1. amorphous Ta₂₂Ge₂₇Te₄₆S₅ (at.%): ML-r²SCAN+D3 (remark: a learned potential made the glass) estimated electronic band gap ignoring tail states 1.37 eV
2. CsCuPSe3 (P21/c), (100) surface: ML-r²SCAN+rVV10 E_vac − E_VBM 4.04 eV
3. amorphous Si₀.₈₅B₀.₁₅O₁.₃₅N₀.₃₈: ML-r²SCAN with HSE06's shift (remark: a learned potential made the glass; this method failed a lab check) estimated optical gap E_opt from Tauc extrapolation 5.71 eV
4. OsZr16O44 (R-3): ML-r2SCAN estimated band gap E_g 0.83 eV
5. BGaAs₂(11-20) (R3m, rhombohedral): ML-r²SCAN+rVV10 E_vac − E_VBM 5.11 eV
6. Y₇Ga₅Ni₆Au₂ (Immm, orthorhombic): ML-r2SCAN estimated band gap E_g 0.00 eV
7. BaSnF4 (C2/c): ML-r2SCAN estimated band gap E_g 3.86 eV
8. Pb₆LaO₇Cl (C2/m, monoclinic): ML-r²SCAN+rVV10 m_e* 0.51 m_e